Surrogate-model predictions

Q: What does surrogate r2SCAN+rVV10 give for Yb(100) on top of PbF2(111) (remark: this method failed a lab check: work of separation)?
A: The work of separation is 1.94 J/m².

Q: What does surrogate r2SCAN+rVV10 give for BaZnO2(10-10) on top of BaGeO3(001)?
A: The work of separation is 1.13 J/m².

Q: What does surrogate r2SCAN+rVV10 give for Im-3m V(110) on P-4m2 InGaP2(100) [zincblende (110)] (remark: this method failed a lab check: work of separation)?
A: The work of separation is 3.11 J/m².

Task: estimate the surrogate r2SCAN+rVV10 result for SmRh(100) on top of PtAl(111).
Answer: work of separation 4.01 J/m²

Task: estimate the surrogate r2SCAN+rVV10 result for perovskite CaSnO3(100) on top of BiO2(100).
Answer: work of separation 0.8 J/m²

Task: estimate the surrogate r2SCAN+rVV10 result for TiSe2(0001) on top of LaOS(201) (remark: this method failed a lab check: work of separation).
Answer: work of separation 0.4 J/m²

Task: estimate the surrogate r2SCAN+rVV10 result for As2Se3(010) on top of SnF3(110).
Answer: work of separation 0.22 J/m²

Q: What does surrogate r2SCAN+rVV10 give for CuAl(001) on top of V3Ge(110)?
A: The work of separation is 4.33 J/m².

Q: What does surrogate r2SCAN+rVV10 give for P4/mmm FePt(101) on Pm-3m VIr3(111)?
A: The work of separation is 4.9 J/m².

Task: estimate the surrogate r2SCAN+rVV10 result for Fm-3m Al(110) on Fm-3m Co(110).
Answer: work of separation 4.2 J/m²

Q: What does surrogate r2SCAN+rVV10 give for Nb(100) on top of Ca3SnO(100) (remark: this method failed a lab check: work of separation)?
A: The work of separation is 1.53 J/m².

Q: What does surrogate r2SCAN+rVV10 give for TaRu(111) on top of YH2(110)?
A: The work of separation is 2.7 J/m².

Task: estimate the surrogate r2SCAN+rVV10 result for Ca(111) on top of YMg(110).
Answer: work of separation 1.32 J/m²

Task: estimate the surrogate r2SCAN+rVV10 result for BeSe(110) on top of MgNb2O6(100).
Answer: work of separation 0.78 J/m²

Task: estimate the surrogate r2SCAN+rVV10 result for HoRh(100) on top of Nb3Te(110).
Answer: work of separation 4.54 J/m²

Task: estimate the surrogate r2SCAN+rVV10 result for K2SnCl6(100) on top of TiS3(001).
Answer: work of separation 0.14 J/m²

Q: What does surrogate r2SCAN+rVV10 give for Sr(001) on ZrSi(111) (FeB structure) (remark: this method has passed no lab check, and failed one on pairs that react)?
A: The work of separation is 1.46 J/m².

Task: estimate the surrogate r2SCAN+rVV10 result for Ho(0001) on top of YAg(100).
Answer: work of separation 2.54 J/m²

Task: estimate the surrogate r2SCAN+rVV10 result for Hf(0001) on top of Nb3B2(111).
Answer: work of separation 4.66 J/m²

Task: estimate the surrogate r2SCAN+rVV10 result for CuZn(110) in contact with CrB-type YSi(010) (remark: this method has passed no lab check, and failed one on pairs that react).
Answer: work of separation 2.18 J/m²

Task: estimate the surrogate r2SCAN+rVV10 result for V(110) on top of Pd3Te2(110).
Answer: work of separation 3.89 J/m²

Task: estimate the surrogate r2SCAN+rVV10 result for SrSn2As2(0001) on top of LaZn5(0001).
Answer: work of separation 1.03 J/m²

Q: What does surrogate r2SCAN+rVV10 give for TiIr3(111) on top of SrMg2N2(0001) (remark: this method failed a lab check: work of separation)?
A: The work of separation is 1.92 J/m².

Q: What does surrogate r2SCAN+rVV10 give for R-3m NaLuS2(10-14) on F-43m AlP(110)?
A: The work of separation is 0.86 J/m².